# Surrogate-model predictions for materials that may not exist (not first-principles results)

Calculations on Pb2MnTeO6 [Fm-3m] with ML-r²SCAN yield a conduction-band effective mass of 0.40 m0.
Calculations on amorphous Bi25Sb20Se47S8 with ML-r²SCAN+rVV10 (remark: a learned potential made the glass) yield a mass density (ρ) of 5.81 g/cm3.